Surrogate-model predictions

compound, symmetry, system, functional, remark, result
Si2N2O, Cmc21, sulfur on the nitrogen site beside niobium at a silicon site, ML-predicted HSE06, -, "energy lowering upon pairing, Nb_Si(0) + S_N(+1) → Nb_Si–S_N(+1) 0.51 eV"
HfO2, Pca21, interstitial C and W at a site normally held by Hf side by side, estimated HSE06, -, energy released by the reaction W_Hf(-2) + C_i(-2) → W_Hf–C_i(-4) 0.89 eV
bixbyite Sc2O3, -, Si substituting for Sc directly beside W on the Sc sublattice, surrogate HSE06, shallow levels aren't counted, -1/-2 level relative to the VBM 5.3 eV
w-AlN, -, Hf on Al's site next to Mn on Al's site, ML-predicted HSE06, shallow levels aren't counted, transition level above valence band (+2/+1) 0.76 eV
zircon (ZrSiO4), -, Mn interstitial paired with the Ge-on-Si substitution at nearest-neighbour distance, estimated HSE06, -, neutral binding energy 0.37 eV
alpha-quartz SiO2, P3221, Mg substituting for Si next to Ga on the O sublattice, ML-HSE06, -, association energy for Ga_O(-1) + Mg_Si(-2) → Ga_O–Mg_Si(-3) -1.68 eV
monoclinic ZrO2, P21/c, Sc occupying one Zr site paired with interstitial Co at nearest-neighbour distance, ML-HSE06, -, binding energy (positive if they attract) (Sc_Zr(-1) + Co_i(-1) → Sc_Zr–Co_i(-2)) 0.12 eV
4H-SiC, -, B on C's site next to interstitial Be, estimated HSE06, -, charge-conserving binding energy for B_C(-1) + Be_i(0) → B_C–Be_i(-1) 0.4 eV